Estimates, from a fitted model

Columns: ML-estimated room-temperature thermal conductivity [W/(cm K)]; ML-estimated enthalpy of formation ΔH_f [eV atom⁻¹]; ML-estimated Debye temperature [kelvins]; ML-estimated melting point [K]
thallium tantalum selenide Tl3TaSe4: 0.0034 -0.59 100 900
tetragonal barium lanthanum nickel sulfide BaLa2NiS5 [I4/mcm]: 0.010 -2.01 270 1800
rubidium lithium bromide RbLi2Br3: 0.009 -1.91 180 800
potassium thallium ruthenium chloride K2Tl3RuCl9: 0.0049 -1.33 140 620
NbS3.28Cu3Se0.72: 0.029 -0.69 290 1400
ScYbSi2O7: 0.049 -3.51 560 2200
yttrium dysprosium sulfide YDy3S6: 0.016 -2.36 290 1900
SeI3 [R-3]: 0.0071 0.00 110 370
sodium europium molybdenum oxide NaEuMo2O8: 0.030 -2.51 340 1400
ZnK2GeSe4: 0.010 -0.97 200 1000
PbIr3Ca3SeO13: 0.018 -1.72 330 1400
orthorhombic BiZn2O6As [Pnma]: 0.018 -1.58 330 1200
Cu0.15Ag0.85Cl: 0.0033 -0.66 150 660
HgBaP4O12: 0.015 -2.41 330 1000
Sr5Ga2Bi6 intermetallic: 0.0072 -0.78 160 1100
Ca2SbN3: 0.066 -0.73 450 1600
nickel chromium antimonide Ni10CrSb5: 0.10 -0.22 290 1300
Pr3Ga5O12: 0.064 -2.86 500 2000
SbTe: 0.010 -0.12 170 850
MgSiN2Yb0.019Sm0.001O0.03: 0.19 -1.42 870 2100
BaAl2GeS6: 0.010 -1.37 290 1300
Ge2Lu: 0.18 -0.62 280 1400
hafnium zirconium oxide Hf2ZrO6: 0.055 -3.86 500 2800
indium aluminum telluride InAlTe3: 0.008 -0.55 170 1000